Mg2RhP6 (space group Pbam); ML-r²SCAN; imaginary part of the interband dielectric function at 1 eV: 6
LaMg2PtY (space group I4mm); ML-r²SCAN; imaginary part of the interband dielectric function at 1 eV: 36
Co9Sn2C7 (space group Pmna); ML-r²SCAN; imaginary part of the interband dielectric function at 1 eV: 32
Mg8Au2W (space group C2/m); ML-r²SCAN; imaginary part of the interband dielectric function at 1 eV: 44
Pt3Ru (space group Cmmm); ML-r²SCAN; imaginary part of the interband dielectric function at 1 eV: 72
Ta3AgW (space group C2/m); ML-r²SCAN; imaginary part of the interband dielectric function at 1 eV: 44
Ba3Ta5Zn9Sn2 (space group I4/mcm); ML-r²SCAN; imaginary part of the interband dielectric function at 1 eV: 27
Ba2GaGe3 (space group Cm); ML-r²SCAN; imaginary part of the interband dielectric function at 1 eV: 11
TaRh2Pt (space group P4/mmm); ML-r²SCAN; imaginary part of the interband dielectric function at 1 eV: 27
Mg2Cd3In6 (space group C2/m); ML-r²SCAN; imaginary part of the interband dielectric function at 1 eV: 78
Pd3Ni2IrIn3 (space group P-62m); ML-r²SCAN; imaginary part of the interband dielectric function at 1 eV: 34
Mg2Al5Sn4 (space group P1); ML-r²SCAN; imaginary part of the interband dielectric function at 1 eV: 80
SrYAl4 (space group F-43m); ML-r²SCAN; imaginary part of the interband dielectric function at 1 eV: 32
Fe2PtTe (space group I4/mmm); ML-r²SCAN; imaginary part of the interband dielectric function at 1 eV: 21
Ca2NiPt3P4 (space group P-4m2); ML-r²SCAN; imaginary part of the interband dielectric function at 1 eV: 30
Sr6CuPt (space group Amm2); ML-r2SCAN+rVV10; imaginary part of the interband dielectric function at 1 eV: 28
Mo3P (space group I-42m); ML-r²SCAN; imaginary part of the interband dielectric function at 1 eV: 62
In8Ni3Sn2Bi4S18 (space group P4/mmm); ML-r2SCAN+rVV10; imaginary part of the interband dielectric function at 1 eV: 9
Na4Ca2N (space group P-3m1); ML-r2SCAN+rVV10; imaginary part of the interband dielectric function at 1 eV: 5.1
Ca2Ga3Sn4Bi (space group P-4m2); ML-r²SCAN; imaginary part of the interband dielectric function at 1 eV: 31
MgZrAu4 (space group Cmmm); ML-r²SCAN; imaginary part of the interband dielectric function at 1 eV: 18
TmTa4Al2Ga2 (space group P-43m); ML-r²SCAN; imaginary part of the interband dielectric function at 1 eV: 32
Pd8CuTe2 (space group C2/m); ML-r²SCAN; imaginary part of the interband dielectric function at 1 eV: 42
LiMg3Al14 (space group Cmce); ML-r²SCAN; imaginary part of the interband dielectric function at 1 eV: 90